Crystal; Theory; Remark; Formation energy [eV/atom]
Al–Ni–B metallic glass (58 at.% Al, 36 at.% Ni and 6 at.% B); ML-r2SCAN; a learned potential made the glass; -0.33
a-Ga–Ge–Te (13 at.% Ga, 11 at.% Ge and 76 at.% Te); ML-r2SCAN+rVV10; a learned potential made the glass; -0.04
a-SiAlON (29.3 at.% Si, 10.8 at.% Al, 29.9 at.% O and 29.9 at.% N); ML-r2SCAN+rVV10; a learned potential made the glass; -1.99
amorphous magnesium zirconium oxide (Zr/(Mg+Zr) = 0.07); ML-r2SCAN+rVV10; a learned potential made the glass; -2.90